Surrogate-model predictions

Ti2N(110) [P42/mnm]/Pr2O2Te(101) [I4/mmm] junction / surrogate r2SCAN+rVV10 (remark: this method failed a lab check: work of separation) / work of separation (WoS) 2.11 J/m2
CaTiO3(010) [Pnma]/ZnAl2Se4(001) [I-4] junction / surrogate r2SCAN+rVV10 / work of separation (WoS) 1.19 J/m2
Fm-3m ThP(100) on Im-3m Li(111) / surrogate r2SCAN+rVV10 / work of separation (WoS) 1.14 J/m2
Mo3Al2C(100) [P4132]/V3Si(100) [Pm-3n] junction / surrogate r2SCAN+rVV10 / work of separation (WoS) 5.36 J/m2
Fm-3m Pt(100) on P63/mmc TaS2(0001) / surrogate r2SCAN+rVV10 / work of separation (WoS) 2.09 J/m2
TiN(100) [Fm-3m]/CoB(001) [Pnma] junction / surrogate r2SCAN+rVV10 / work of separation (WoS) 2.68 J/m2
Hf2N2S(0001) [P-3m1]/MgB9N(0001) [R-3m] junction / surrogate r2SCAN+rVV10 / work of separation (WoS) 1.67 J/m2
Tl(0001) on SrVO3(110) (cubic perovskite structure) / surrogate r2SCAN+rVV10 (remark: this method has passed no lab check, and failed one on pairs that react) / interfacial cleavage energy 0.53 J/m2